README: all listed values are machine-learned estimates of what the stated method would give and should not be cited as calculations or measurements. Some random noise has been added.

Here the relaxed interfacial work of separation for the Ag(001)/TiC(001) (rock salt structure) junction incorporating 5.4 atoms of fluorine per square nanometre (remark: this method has passed no lab check, and failed one on pairs that react) is given by ML-estimated r2SCAN+rVV10 as 1.41 J/m2.
Here the dopant segregation energy (positive if the dopant prefers the semiconductor interior to every interface site) for a single arsenic atom replacing Si at the SiGe(100) face beneath a layer of a-Hf0.7Al0.3O1.59N0.18 (remark: an idealized interface; a learned potential made the glass) is given by ML-estimated r2SCAN as -0.40 eV.
The ML-estimated HSE06 data give the binding energy for neutral defects (positive if bound) for a B interstitial defect paired with a substitutional La atom in diamond-cubic Ge (Fd-3m) as 2.4 eV.
Checked the ML-estimated HSE06 pairwise binding energy for the Mo monovacancy next to rhenium substituting for Mo in monolayer MoSe2 (remark: all defects neutral) and got 0.73 eV.
If you need the interfacial work of separation (both surfaces relaxed, impurity retained by the one that binds it more strongly) for the Sc(0001)/MgAl2O4(001) (spinel structure) interface after the addition of 7.7 atoms/nm² of oxygen (remark: this method failed a lab check: a work of adhesion's change between two substrates), ML-estimated r2SCAN+rVV10 gives about 1.7 J/m2.
If ML-estimated HSE06 is used for a substitutional C impurity at the O site paired with vanadium at an interstitial site in sinoite (disilicon dinitride oxide), the resulting complex binding energy (neutral pair from neutral constituents, > 0 is attractive) is 5.37 eV.
What does ML-estimated HSE06 give for the E$_{b}$ (positive if bound) for neutral pair from neutral constituents of a Ti–Mn defect pair (Ti$_{\mathrm{i}}$–Mn$_{\mathrm{i}}$) in 3C-SiC (F$\bar{4}$3m)? 2.40 eV.
In the ML-estimated r2SCAN description of the TiGe2/Si(111) heterointerface hosting bismuth at a site normally held by Si (remark: an idealized interface), the interfacial segregation energy (energy at the preferred interface site, taking the semiconductor interior as zero) is -0.9 eV.
If ML-estimated HSE06 is used for the H_F-Ag_i complex in CaF2 (#225), the resulting binding energy (positive if they attract) (between neutral defects) is about 4.5 eV.
The work of separation (relaxed separated slabs minus the joined interface, per unit area, with the impurity on its preferred side) for a film of Ga(010) on W2C(111) (ζ-Fe2N structure) with 0.93 ML of nitrogen at the interface (remark: this method has passed no lab check, and failed one on pairs that react), according to ML-estimated r2SCAN+rVV10, is 2.2 J/m2.
For Cu(111) on Y2O3(110) (bixbyite structure) with hydrogen at 11.4 atoms per nm² trapped beneath the film (remark: this method failed a lab check: a work of adhesion's change between two substrates), the relaxed work of adhesion expected from ML-estimated r2SCAN+rVV10 is about 0.97 J/m2.
This section concerns Mn_i–Mg_Si in β-Si3N4, whose complex binding energy (neutral defects, positive = bound) in ML-estimated HSE06 is 4.9 eV.
According to ML-estimated HSE06, the binding energy E_b (neutral pair from neutral constituents, energy cost of separating the pair) for nitrogen in an interstitial position next to boron substituting for cadmium in zinc-blende CdTe (F4̄3m) equals 3.34 eV.
